# Estimates from a network trained on simulations for real and hypothetical materials

At the ML-r²SCAN level, KSmGa10Cu2PdS19 (P-1) shows an average electron effective mass of 3.4 m_e.
According to ML-r²SCAN+rVV10, anticotunnite Cs$_{2}$Se (remark: without LO-TO splitting) has a highest-frequency Γ mode without LO–TO splitting of 120 cm⁻¹.
According to ML-r²SCAN+U, K$_{2}$SrBe(NO$_{2}$)$_{6}$ (Fm$\bar{3}$, no. 202) (remark: without LO-TO splitting) has a highest-frequency Γ mode without LO–TO splitting of 1463 cm⁻¹.
At the ML-r²SCAN level, amorphous La58Ni42 oxynitride with 10% N (remark: a learned potential made the glass) shows an ε(0) of 22.2.
According to ML-r²SCAN, Sr$_{2}$MgMoO$_{6}$ double perovskite (P2$_{1}$/c, no. 14) (for T = 300 K) has a lattice thermal conductivity κ$_{l}$ in the absence of isotopic disorder of 2.78 W/(m·K).
At the ML-r²SCAN+rVV10 with HSE06 band edges level, a tetragonal BaWO$_{4}$ (112)/tetragonal GeO$_{2}$ (100) junction shows a valence band offset (BaWO$_{4}$ relative to GeO$_{2}$) of 0.23 eV.
At the ML-r²SCAN+rVV10 level, the NbI$_{2}$ bilayer (remark: this method failed a lab check) shows an interlayer separation energy of 0.240 J/m².
At the ML-DD-RSH-CAM level, an Ag dopant on a P site in ZnP$_{2}$ (P2$_{1}$/c, no. 14) (remark: further charges may be stable) shows a transition level ε(0/-) measured from the VBM of 1.06 eV.
According to ML-HSE06 + spin-orbit coupling, a GaAs$_{1-x}$P$_{x}$ (x = 0.3125)/In$_{0.0625}$Al$_{0.4375}$Ga$_{0.5}$As$_{0.8125}$P$_{0.1875}$ heterostructure, pseudomorphic on ZnS$_{0.125}$Se$_{0.875}$(001) (remark: this method failed a lab check) has a conduction band offset (In$_{0.0625}$Al$_{0.4375}$Ga$_{0.5}$As$_{0.8125}$P$_{0.1875}$ relative to GaAs$_{0.6875}$P$_{0.3125}$) of 0.11 eV.
According to ML-r²SCAN+rVV10, a-AlZrON (29.7 at.% Al, 13.3 at.% Zr, 28.5 at.% O and 28.5 at.% N) (remark: a learned potential made the glass) has a formation energy per atom of -2.34 eV per atom.
According to ML-r²SCAN, amorphous yttrium tellurium lead oxide (Te/(Y+Te+Pb) = 0.35, Pb/(Y+Te+Pb) = 0.24) (remark: a learned potential made the glass) has an ε(0) of 17.4.
According to ML-PBEsol, DyScHfRu$_{3}$ (P4mm, no. 99) (remark: 4f levels left out) has an estimated E$_{gap}$ of 0.00 eV.
According to ML-LDA, the (105) surface plane of Sr$_{2}$Ni$_{3}$IrSb$_{4}$ (P$\bar{4}$m2, no. 115) has a surface energy γ of 0.93 J/m².
According to ML-r²SCAN with HSE06 band edges, the V$_{3}$Si/AlN (000$\bar{1}$) interface (remark: this method failed a lab check) has an n-type Schottky barrier height of 2.29 eV.
According to ML-r²SCAN on a learned potential's paths, V$_\text{Zn}$ migration in Ca$_{3}$RhZn$_{3}$ (C2/m, no. 12) (path: the easiest) has a barrier height for migration of 0.80 eV.
At the ML-r²SCAN with HSE06 band edges level, a Mg dopant on an Al site in ZnAl$_{2}$GeN$_{4}$ (I$\bar{4}$2m, no. 121) (remark: further charges may be stable) shows a transition level ε(+/0) measured from the VBM of 0.20 eV.